Estimated by a model fitted to DFT

When the potassium–yttrium complex (K_W–Y_W) in 2H-tungsten disulfide (P6₃/mmc) is calculated with surrogate HSE06 (remark: shallow levels aren't counted), the (2-/3-) CTL above the VBM is 1.21 eV.
When the hydrogen–nickel complex (Hᵢ–Niᵢ) in cubic diamond (carbon) is calculated with estimated HSE06 (remark: shallow levels aren't counted), the (0/-) CTL above the VBM is 4.03 eV.
We ran surrogate HSE06 on the calcium–nickel complex (Ca_Ga–Ni_Ga) in gallium antimonide-I (remark: shallow levels aren't counted) and found that its (-/2-) CTL above the VBM is 0.18 eV.
We ran ML-estimated HSE06 on the sodium–gallium complex (Na_Ga–Gaᵢ) in beta-gallium(III) oxide (C2/m) (remark: shallow levels aren't counted) and found that its (3+/2+) CTL above the VBM is 0.16 eV.
When the tantalum–tellurium complex (Ta_Y–Te_O) in cubic yttria is calculated with ML-predicted HSE06 (remark: shallow levels aren't counted), the (4+/2+) CTL above the VBM is 1.07 eV.
We ran ML-estimated HSE06 on the platinum–iron complex (Pt_Si–Feᵢ) in 3C-silicon carbide (F-43m) (remark: shallow levels aren't counted) and found that its (+/0) CTL above the VBM is 0.95 eV.
When the aluminum–silicon complex (Al_Ga–Si_O) in IGZO (P2/m) (an ordered alloy) is calculated with estimated HSE06 (remark: shallow levels aren't counted), the (6+/4+) CTL above the VBM is 1.07 eV.
When Zn on Ge's site next to interstitial O in diamond-cubic Ge (Fd-3m) is calculated with estimated HSE06 (remark: shallow levels aren't counted), the (-/2-) CTL above the VBM is 0.1 eV.
We ran ML-HSE06 on the beryllium–cobalt complex (Beᵢ–Coᵢ) in quartz-type germania (remark: shallow levels aren't counted) and found that its (3+/+) CTL above the VBM is 3.3 eV.
When Mn on Al's site next to Mn on Al's site in wurtzite AlN (P63mc) is calculated with ML-estimated HSE06 (remark: shallow levels aren't counted), the (2+/+) CTL above the VBM is 0.77 eV.
When the aluminum–vacancy complex (Al_Hf–V_Hf) in monoclinic hafnia (P2₁/c) is calculated with ML-estimated HSE06 (remark: shallow levels aren't counted), the (-/3-) CTL above the VBM is 2.05 eV.
When the tungsten–hydrogen complex (W_Sc–Hᵢ) in C-type scandia is calculated with estimated HSE06 (remark: shallow levels aren't counted), the (3+/2+) CTL above the VBM is 2.65 eV.
When Ga on Al's site next to Nb on Al's site in alpha-Al2O3 (R-3c) is calculated with estimated HSE06 (remark: shallow levels aren't counted), the (0/-) CTL above the VBM is 6.87 eV.
We ran estimated HSE06 on the carbon–magnesium complex (C_O–Mg_Zn) in wurtzite zinc oxide (P6₃mc) (remark: shallow levels aren't counted) and found that its (0/-) CTL above the VBM is 1.94 eV.
We ran ML-predicted HSE06 on the indium–hafnium complex (In_Si–Hfᵢ) in zircon-type hafnium silicate (remark: shallow levels aren't counted) and found that its (2-/3-) CTL above the VBM is 7.04 eV.
We ran surrogate HSE06 on the arsenic–copper complex (As_Si–Cuᵢ) in alpha-quartz silica (P3₂21) (remark: shallow levels aren't counted) and found that its (0/2-) CTL above the VBM is 6.82 eV.
When the lithium–hydrogen complex (Li_Hf–Hᵢ) in HZO (Pc) (an ordered alloy) is calculated with ML-HSE06 (remark: shallow levels aren't counted), the (+/0) CTL above the VBM is 0.93 eV.
When the calcium–sodium complex (Ca_Zn–Na_Zn) in sphalerite zinc telluride is calculated with surrogate HSE06 (remark: shallow levels aren't counted), the (0/-) CTL above the VBM is 0.09 eV.
When Cu on Ga's site next to K on Ga's site in wurtzite GaN (P63mc) is calculated with estimated HSE06 (remark: shallow levels aren't counted), the (2-/3-) CTL above the VBM is 1.94 eV.
When the calcium–manganese complex (Ca_Zn–Mnᵢ) in zinc-blende ZnS (F-43m) is calculated with ML-predicted HSE06 (remark: shallow levels aren't counted), the (3+/2+) CTL above the VBM is 0.14 eV.
We ran ML-HSE06 on the iodine–titanium complex (I_S–Ti_Mo) in 2H-molybdenum disulphide (P6₃/mmc) (remark: shallow levels aren't counted) and found that its (0/-) CTL above the VBM is 0.19 eV.
We ran ML-estimated HSE06 on Sc on Be's site next to Sr on Be's site in wurtzite BeO (P63mc) (remark: shallow levels aren't counted) and found that its (2+/+) CTL above the VBM is 0.46 eV.
We ran ML-predicted HSE06 on the beryllium–tantalum complex (Be_Zr–Ta_Zr) in monoclinic zirconium dioxide (remark: shallow levels aren't counted) and found that its (2+/+) CTL above the VBM is 0.62 eV.
When the gallium–copper complex (Ga_Ti–Cuᵢ) in anatase titanium dioxide (I4₁/amd) is calculated with estimated HSE06 (remark: shallow levels aren't counted), the (2+/+) CTL above the VBM is 0.7 eV.